ML estimates for real and hypothetical materials (not simulated directly)

formula & symmetry & system & method & remark & result \\
\hline
GaN(10$\bar{1}$0) with an Au$_3$In overlayer & - & - & ML-DFT (r2SCAN) & - & interface energy 1.06 J/m² \\
EuOs$_2$ (331) surface & Fd$\bar{3}$m, no. 227 & - & ML-DFT (PBEsol) & - & work function 3.21 eV \\
Fe$_{0.67}$Co$_{0.04}$Si$_{0.04}$P$_{0.25}$ metallic glass & - & - & ML-DFT (r2SCAN) & a learned potential made the glass; the modulus is about 15% above a fully relaxed glass's & Young's modulus 155 GPa \\
ScGaSnO$_5$ & Pnma, no. 62 & - & ML-DFT (r2SCAN) & - & static dielectric constant 12.3 \\
Ag(111) bonded to Na$_2$O(110) (antifluorite type) & - & - & ML-r2SCAN+rVV10 with HSE06 band edges & - & electron barrier 1.29 eV \\
AlAs/In$_x$Al$_{1-x}$As (x = 0.125) interface, coherently strained to (001)-oriented GaSb & - & - & ML-HSE06 with spin–orbit coupling & this method failed a lab check & hole barrier from the first layer into the second -0.03 eV \\
a-Ni$_{0.17}$Ge$_{0.08}$Te$_{0.75}$ & - & - & ML-r2SCAN+rVV10 & a learned potential made the glass & formation energy 0.00 eV/atom \\
Th$_3$As$_2$Se (121) surface & Immm, no. 71 & - & ML-DFT (r2SCAN) & - & work function 2.77 eV \\
ZnFeOP & Pmc2$_1$, no. 26 & phosphorus vacancy (V$_{P}$) & ML-DD-RSH-CAM & further charges may be stable & transition level above valence band (0/-1) 1.14 eV \\
N$_{15}$H$_{18}$O$_5$ & P2$_1$, no. 4 & - & ML-r2SCAN+rVV10 & - & electron effective mass 25.4 electron masses \\
rhombohedral InSe(0001)/RbH(100) heterojunction & - & - & ML-r2SCAN+rVV10 with HSE06 band edges & - & valence offset (film less substrate) -0.88 eV \\
Cd$_2$TaF$_6$ & P$\bar{1}$, no. 2 & - & ML-hybrid DFT (HSE06) & - & estimated band gap 0.45 eV \\
ZrWN$_2$ & Pnma, no. 62 & neutral nitrogen vacancy (V$_{N}$), in the nitrogen-rich limit & ML-DFT (r2SCAN) & - & formation energy 1.97 eV \\
Cu(100) on top of Lu$_2$WO$_6$(001) & - & - & ML-r2SCAN+rVV10 & this method failed a lab check & work of separation 1.35 J/m² \\
MgCu$_5$Zn$_2$ & Immm, no. 71 & - & ML-DFT (r2SCAN) & - & plasma frequency 7.61 eV \\
amorphous Se71Y29 oxynitride with 40% N & - & - & ML-DFT (r2SCAN) & a learned potential made the glass & formation energy -1.54 eV/atom \\